Surrogate-model predictions

formula & method & remark & work of separation W$_{sep}$ [J m⁻²] \\
\hline
Li(110)/PtSi(111) (MnP type) & ML-estimated r2SCAN+rVV10 & this method has passed no lab check, and failed one on pairs that react & 2.48 \\